Estimated by a model fitted to DFT

Task: estimate the estimated r2SCAN+rVV10 result for tetragonal BaTiO$_{3}$(110) on tetragonal SrZnF$_{4}$(001).
Answer: work of separation 1.16 J/m²

Q: What does estimated r2SCAN+rVV10 give for the B-terminated MoB$_{2}$(0001)/CoAl(110) interface (remark: this method has passed no lab check, and failed one on pairs that react)?
A: The work of separation is 3.82 J/m².

Task: estimate the estimated r2SCAN+rVV10 result for cubic NdZn(111) on trigonal Ti$_{3}$O(0001).
Answer: work of separation 3.27 J/m²

Q: What does estimated r2SCAN+rVV10 give for trigonal Ta$_{2}$C(01$\bar{1}$1) on orthorhombic GeS(100) (remark: this method failed a lab check: work of separation)?
A: The work of separation is 1.63 J/m².

Task: estimate the estimated r2SCAN+rVV10 result for orthorhombic SrGd$_{2}$O$_{4}$(001) on cubic InP(110).
Answer: work of separation 0.74 J/m²

Task: estimate the estimated r2SCAN+rVV10 result for tetragonal CuInS$_{2}$(101) on orthorhombic ZnSb(010).
Answer: work of separation 0.72 J/m²

Q: What does estimated r2SCAN+rVV10 give for hexagonal TiB$_{2}$(10$\bar{1}$2) on tetragonal SnO$_{2}$(100) (remark: this method failed a lab check: work of separation)?
A: The work of separation is 3.09 J/m².

Task: estimate the estimated r2SCAN+rVV10 result for tetragonal Ti$_{5}$Si$_{4}$(101) on hexagonal Pt$_{2}$Ge(10$\bar{1}$1).
Answer: work of separation 4.11 J/m²